LaTi<sub>5</sub>WN<sub>9</sub> (lanthanum titanium tungsten nitride) in #150 was studied in ML-DFT-r2SCAN, where its square root of the mean-square Fermi velocity equals 2.54 ×10⁵ m/s.
Within ML-DFT-r2SCAN, Sr2RhPd3Sb4 in P-4m2 is found to have an ω<sub>p</sub>,min of 2.22 eV.
Within ML-DFT-r2SCAN, YCo2RhSi2 in Imma is found to have a figure of merit ρ<sub>0λ</sub> of 33.1 ×10⁻¹⁶ Ω m².
Ba2AuN in #166 was studied in ML-r²SCAN shifted to the HSE06 gap, where its static electronic birefringence equals 0.052.
Np<sub>8</sub>Ti<sub>5</sub>Se<sub>9</sub> (neptunium titanium selenide) in #38 was studied in ML-DFT-r2SCAN, where its vibrational free energy F<sub>vib</sub> at T = 50 K equals 25.4 meV atom⁻¹.
Within ML-DFT-r2SCAN, Li<sub>3</sub>Sc<sub>5</sub>O<sub>8</sub> (lithium scandium oxide) in #115 is found to have a K of 160 GPa.
Within ML-r²SCAN+rVV10, melt-quenched amorphous Zn<sub>23.3</sub>Hf<sub>19.8</sub>O<sub>45</sub>N<sub>12</sub> (remark: a learned potential made the glass) is found to have an average coordination number of the cations of 4.99.
BaCuPO<sub>4</sub>F in #9 was studied in ML-DFT-r2SCAN, where its averaged LO-phonon energy E<sub>LO</sub> equals 43.4 meV.
Within ML-r²SCAN+U, BiNiPO6 in P42nm (at 300 K) is found to have a median mean free path of heat-carrying phonons of 53 nm.
Within ML-DFT-r2SCAN, intermetallic AgPt<sub>16</sub>Au<sub>3</sub> in #42 is found to have an interband part of Im ε(ω) at a photon energy of 0.5 eV of 165.
Na<sub>2</sub>SrSnTe<sub>4</sub> (sodium strontium tin telluride) in #15 was studied in ML-DFT-HSE06, where its predicted energy gap including spin-orbit interaction equals 1.17 eV.
intermetallic MgHf<sub>2</sub>Pt<sub>2</sub> in #127 was studied in ML-DFT-r2SCAN, where its mean atomic volume equals 19.1 Å^3/atom.
SrMn2P4 in I4/mmm was studied in ML-DFT-r2SCAN, where its A^U equals 0.94.
Within ML-r²SCAN shifted to the HSE06 gap, Co(SeO4)F in C2/c is found to have a predicted E<sub>onset</sub> − E<sub>g</sub> of 0.081 eV.
intermetallic Sc<sub>2</sub>In<sub>3</sub>Au<sub>2</sub>Zn in #115 was studied in ML-DFT-r2SCAN, where its DOS(E<sub>F</sub>) (with SOC) equals 0.312 per eV per atom.
intermetallic Li<sub>6</sub>InSn in #187 was studied in ML-DFT-r2SCAN, where its interband part of Im ε(ω) at a photon energy of 1.5 eV equals 15.1.